Output of a DFT surrogate for possibly hypothetical materials

Sr8Ca3Zn8Rh3 (Cmc21) was studied in ML-r2SCAN, where its G equals 14.8 GPa.